Calculated results with some random noise added

[approximate DFT-HSE06] beta-Ga2O3 (C2/m), F on O's site next to Hf on Ga's site (remark: F_O–Hf_Ga(0) has rearranged away from the named sites; at or just beyond a band edge in HSE06): (+2/0) CTL above the VBM = 4.44 eV
[approximate DFT-r2SCAN] ZrSiO4 (I41/amd), S–vacancy pair moving on the O sublattice, zircon-type, neutral (remark: At the highest saddle the closed shell isn't the lowest electronic state): ΔEm for 3D migration = 3.89 eV
[approximate DFT-HSE06] diamond (C), N_C-C_i associate: (0/-1) CTL above the VBM = 3.69 eV
[approximate DFT-HSE06] 4H-SiC (P63mc), B_Si-Sc_Si associate: pairing energy (positive if bound) for EF at the VBM = 1.63 eV
[approximate DFT-r2SCAN] Ge, Mn hopping between interstitial positions, +1 charge state, unpaired electrons: 4 (remark: At the lowest form or the saddle a carrier is only weakly bound, and spreads over much of the supercell): ΔEm for 3D migration = 0.44 eV
[approximate DFT-HSE06] alpha-Al2O3 (R-3c), F on O's site next to Hf on Al's site: pairing energy (positive if bound) for (F_O-Hf_Al)[+1] formed from F_O[+1] + Hf_Al[0] = 0.33 eV
[approximate DFT-HSE06] GaN, Cd_Ga-P_N associate (remark: Cd_Ga–P_N can rearrange into a lower defect): pairing energy (positive if bound) for (Cd_Ga-P_N)[-1] formed from Cd_Ga[-1] + P_N[0] = -0.47 eV
[approximate DFT-HSE06] zinc-blende CdTe (F-43m), Ag on Cd's site next to a vacancy of Te: (+1/-1) CTL above the VBM = 1.61 eV
[approximate DFT-HSE06] ordered Hf0.5Zr0.5O2 (Pc), Sb hopping between interstitial positions, ordered ferroelectric, -1 charge state (remark: In r2SCAN a form with the displaced host atom further from the guest, or the host further rearranged, lies up to 0.4 eV below the lowest compact form): energy barrier for migration along [0 0 1] = 1.44 eV
[approximate DFT-HSE06] β-Si3N4 (P63/m), Ge_Si-O_N associate (remark: the host may rearrange around Ge_Si–O_N(-3); some electrons of Ge_Si–O_N(-3) may be the host's own): (-1/-3) CTL above the VBM = 5.34 eV
[approximate DFT-HSE06] alpha-quartz SiO2, Hf_Si-Na_i associate: pairing energy (positive if bound) for (Hf_Si-Na_i)[+1] formed from Hf_Si[0] + Na_i[+1] = 0.23 eV
[approximate DFT-HSE06] GaAs, Ga_As-Si_As associate: pairing energy (positive if bound) for (Ga_As-Si_As)[-1] formed from Ga_As[0] + Si_As[-1] = -0.2 eV
[approximate DFT-HSE06] GaSb, Te_Sb-v_Sb associate (remark: the host may rearrange around Te_Sb–v_Sb(+2); Te_Sb–v_Sb can rearrange into a lower defect; v_Sb can rearrange into a lower defect): pairing energy (positive if bound) for (Te_Sb-v_Sb)[+2] formed from Te_Sb[+1] + v_Sb[+1] = 0.02 eV
[approximate DFT-HSE06] zircon-type HfSiO4, F_O-H_i associate: pairing energy (positive if bound) for neutral pair from neutral constituents = 4.15 eV
[approximate DFT-HSE06] alpha-quartz GeO2 (P3121), P_Ge-v_O associate (remark: P_Ge–v_O(0) is lower with its parts further apart): (+1/0) CTL below the CBM = 0.12 eV
[approximate DFT-HSE06] monoclinic HfO2, Sr_Hf-Ta_Hf associate: (-2/-3) CTL above the VBM = 5.76 eV